Machine-learning estimates, not calculations

Vacancy-mediated carbon diffusion on the oxygen sublattice in ZrO2 (P42/nmc) (tetragonal, q=-2) was studied in ML-estimated r²SCAN, where its migration barrier equals 2.73 eV. Within estimated HSE06, Co_i migration in TiO2 (P42/mnm) (rutile, q=0) is found to have a migration barrier of 0.46 eV. Within surrogate HSE06, vacancy-mediated indium diffusion on the carbon sublattice in SiC (P63mc) (4H, q=-1) is found to have a migration barrier of 5.09 eV. Within surrogate HSE06, Br migration by the vacancy mechanism in HfSiO4 (I41/amd) (zircon-type, on O's site, paired with a vacancy of O, charge +3) is found to have a migration barrier of 3.19 eV. S_i migration in CaF2 (Fm-3m) (fluorite-type, q=+2) was studied in estimated r²SCAN, where its migration barrier equals 1.24 eV. Within ML-estimated r²SCAN, Au_i migration in Si2N2O (Cmc21) (orthorhombic, q=0) is found to have a migration barrier of 0.54 eV. N_i migration in Sc2O3 (Ia-3) (bixbyite, q=-1) was studied in ML-predicted r²SCAN, where its migration barrier equals 1.48 eV. Within ML-predicted r²SCAN, Ni migration by the vacancy mechanism in Si (Fd-3m) (diamond-cubic, on Si's site, paired with a vacancy of Si, charge 0) is found to have a migration barrier of 1.29 eV.